Machine-learning estimates, not calculations

With surrogate DFT-HSE06, we obtain for a Nb–Zr defect pair (Nb_Hf–Zr_Hf) in monoclinic HfO2 (remark: shallow levels aren't counted) a transition level above valence band (+1/0) of 3.75 eV. With ML-estimated DFT-HSE06, we obtain for a Pt–Cl defect pair (Pt_Si–Cl_i) in Si a binding energy (positive if they attract) (between neutral defects) of 1.46 eV. With ML-DFT-HSE06, we obtain for a Cl–I defect pair (Cl_C–I_Si) in 3C-SiC [No. 216] (remark: shallow levels aren't counted) a transition level above valence band (+3/+2) of 0.95 eV. With ML-predicted DFT-HSE06, we obtain for a Si–W defect pair (Si_Al–W_Al) in α-Al2O3 (remark: shallow levels aren't counted) a transition level below conduction band (+1/0) of 2.12 eV. With ML-DFT-HSE06, we obtain for Si on Zr's site next to interstitial Fe in monoclinic ZrO2 [P21/c] a binding energy (positive if they attract) (Si_Zr(0) + Fe_i(+2) → Si_Zr–Fe_i(+2)) of 1.18 eV.